Properties predicted by machine learning for materials that may not exist.

Within ML-HSE06 hybrid DFT, the (102) surface of Zn3Be2O5 in P21/c (from the bulk band edges) is found to have an ionisation energy of 7.13 eV.
Within ML-HSE06 hybrid DFT, the (101) surface of Rb2HgO2 in I4/mmm (from the bulk band edges) is found to have an ionisation energy of 3.91 eV.
The (01-2) surface of Ca2ZrRuO6 in P-1 (from the bulk band edges) was studied in ML-HSE06 hybrid DFT, where its ionisation energy equals 5.43 eV.
A (001)-oriented surface of Ba₂AgBiO₆ in C2/m, #12 (from the bulk band edges) was studied in ML-HSE06 hybrid DFT, where its ionisation energy equals 5.16 eV.
Within ML-r2SCAN meta-GGA, a (001)-oriented surface of SrMgAsF in P4/nmm, #129 (from the bulk band edges) is found to have an ionisation energy of 3.42 eV.
The (111) surface of Rb2HfI6 in Fm-3m (from the bulk band edges) was studied in ML-HSE06 hybrid DFT, where its ionisation energy equals 6.12 eV.
A (0001)-oriented surface of NaYCd₂S₄ in P3̄m1, #164 (from the bulk band edges) was studied in ML-HSE06 hybrid DFT, where its ionisation energy equals 4.02 eV.
Within ML-HSE06 hybrid DFT, the (110) surface of SiPO4 in Pnma (from the bulk band edges) is found to have an ionisation energy of 9.34 eV.
A (110)-oriented surface of ordered Sn₀.₅Ge₀.₅O₂ in I4₁/amd, #141 (from the bulk band edges) was studied in ML-r2SCAN meta-GGA, where its ionisation energy equals 8.63 eV.
Within ML-r²SCAN+rVV10, a (101̄0)-oriented surface of SrSe in P6₃mc, #186 (from the bulk band edges) is found to have an ionisation energy of 4.88 eV.
A (11̄0)-oriented surface of K₂Se₂O₇ in P1, #1 (from the bulk band edges) was studied in ML-HSE06 hybrid DFT, where its ionisation energy equals 8.39 eV.
A (001)-oriented surface of FeOF in Pmc2₁, #26 (from the bulk band edges) was studied in ML-r²SCAN+U, where its ionisation energy equals 8.12 eV.